{"formula": "RaGeF6", "sg": "R-3, no. 148", "xc": "ML-r2SCAN+U and HSE06", "low-frequency dielectric constant": 7.5}
{"formula": "ZrGa2 on GaN(000-1)", "xc": "ML-r2SCAN with HSE06 band edges", "remark": "this method failed a lab check", "n-type barrier height [eV]": 0.71}
{"formula": "NiB (111) [Cmcm]/YScO3 (100) [Pnma] stack", "xc": "ML-r2SCAN+rVV10", "remark": "this method failed a lab check", "W_sep [J m-2]": 1.63}
{"formula": "SnBi3", "sg": "Pmm2", "xc": "ML-r2SCAN+rVV10", "remark": "without LO-TO splitting", "highest-frequency Γ mode without LO–TO splitting [cm^-1]": 121}
{"formula": "Fe3Al2Si4", "sg": "C2, no. 5", "case": "(001) surface plane", "xc": "ML-r²SCAN", "energy of hydrogen adsorption with the regularized-restored SCAN (r²SCAN) functional [eV]": -0.60}
{"formula": "Sr0.5Ca0.5HfO3/BiScO3 heterojunction, coherently strained to (001)-oriented AgTa0.25Nb0.75O3", "xc": "an ML model of a dielectric-dependent hybrid+SOC", "remark": "this method failed a lab check", "VBM of the first layer relative to the second layer [eV]": -1.40}
{"formula": "Er3Fe2Al3", "sg": "Cmcm, no. 63", "xc": "ML-GGA-PBEsol", "bulk modulus [GPa]": 85}
{"formula": "Sr5Ca6AlZn10", "sg": "P-1, no. 2", "xc": "ML-r²SCAN", "predicted energy band gap [eV]": 0.00}
{"formula": "AlCoO3", "sg": "Pnma, no. 62", "xc": "ML-r2SCAN+U", "hole eff. mass [m₀]": 4.6}
{"formula": "Na2Se (111) [Fm-3m]/Ga2O3 (100) [C2/m] stack", "xc": "ML-r2SCAN+rVV10", "remark": "this method failed a lab check", "W_sep [J m-2]": 0.45}
{"formula": "Ag3AsSe4", "sg": "Pmn21", "case": "(110) surface, from the bulk band edges", "xc": "ML-r²SCAN", "ionization potential [eV]": 5.37}
{"formula": "Sc4PRuBr9", "sg": "I-4m2, no. 119", "xc": "ML-HSE06", "predicted energy band gap [eV]": 1.36}
{"formula": "YbPd (111) [Pm-3m]/Y6WO12 (11-20) [R-3] stack", "xc": "ML-r2SCAN+rVV10", "remark": "this method failed a lab check", "W_sep [J m-2]": 1.77}
{"formula": "a-Hf0.81Zr0.19O1.38N0.41", "xc": "ML-r2SCAN+rVV10", "remark": "a learned potential made the glass", "modulus of elasticity in tension [GPa]": 158}
{"formula": "LaAs2", "sg": "Cc, no. 9", "case": "lanthanum on the arsenic site", "xc": "ML-r2SCAN with HSE06 band edges", "remark": "further charges may be stable", "charge-state transition level (0/+) referenced to the VBM [eV]": 0.60}
{"formula": "1L InSe/Ru (10-11)", "xc": "ML-r2SCAN+rVV10 with HSE06 band edges", "remark": "this method failed a lab check", "n-type barrier height [eV]": 0.98}
{"formula": "1L BiOCl/Ru (11-20)", "xc": "ML-r2SCAN+rVV10 with HSE06 band edges", "remark": "this method failed a lab check", "n-type barrier height [eV]": -0.35}
{"formula": "1L GeSe/Td-WTe2", "xc": "ML-r2SCAN+rVV10 with HSE06 band edges", "remark": "this method failed a lab check", "n-type barrier height [eV]": 1.45}
{"formula": "GaAs/In0.75Ga0.25As0.4375P0.5625 heterojunction, coherently strained to (110)-oriented Ge", "xc": "ML-HSE06+SOC", "remark": "this method failed a lab check", "CBM of the second layer relative to the first layer [eV]": -0.20}
{"formula": "Lu4O5", "sg": "P-1, no. 2", "xc": "ML-r²SCAN", "ΔHf [eV/atom]": -3.54}
{"formula": "PbCu(CO3)2", "sg": "C2/c, no. 15", "xc": "ML-r2SCAN and HSE06", "low-frequency dielectric constant": 13.3}
{"formula": "YTi2Si4", "sg": "Immm, no. 71", "case": "neutral silicon vacancy, Si-rich growth conditions", "xc": "ML-r²SCAN", "ΔEf [eV]": 1.29}
{"formula": "La6O3N4", "sg": "P31m, no. 157", "xc": "ML-r²SCAN", "bulk modulus [GPa]": 108}
{"formula": "KF2", "sg": "I41/a, no. 88", "case": "(001) surface plane", "xc": "ML-r2SCAN+rVV10", "surface energy γ [J m-2]": 0.29}